Rough figures, taken from calculations and perturbed at random.

The approximate r2SCAN meta-GGA functional places the ΔEm for migration in the (-1 0 2) plane for diffusion of interstitial indium in monoclinic zirconium oxide (P2₁/c, q=+3) at about 2.34 eV.
Approximate r2SCAN meta-GGA puts the 3D migration energy barrier Em for Al migration by the vacancy mechanism in Ni (Fm-3m, fcc, on Ni's site, paired with a vacancy of Ni) at about 1.00 eV.
Here the 3D migration energy barrier Em for Ag migration by the interstitial mechanism in GaSb (F-43m, zinc-blende, charge +1) is given by approximate r2SCAN meta-GGA as 0.15 eV.
The approximate HSE06 hybrid DFT data give the 3D migration energy barrier Em for migration of the As_N–V_N pair in wurtzite gallium(III) nitride (P6₃mc, q=+1) as 4.34 eV.
According to approximate HSE06 hybrid DFT, the migration barrier Em in the [0 0 1] direction for diffusion of interstitial zirconium in zircon-type hafnium orthosilicate (I4₁/amd, q=+4) equals about 1.75 eV.
For migration of the Ca_Cd–V_Cd pair in zinc-blende cadmium telluride (F-43m, q=-2), approximate HSE06 hybrid DFT gives the 3D migration energy barrier Em as 1.15 eV.
This section concerns migration of the Sc_Zn–V_Zn pair in wurtzite zinc(II) oxide (P6₃mc, q=-1), whose ΔEm for migration in the (0 0 1) plane in approximate r2SCAN meta-GGA is about 1.4 eV.
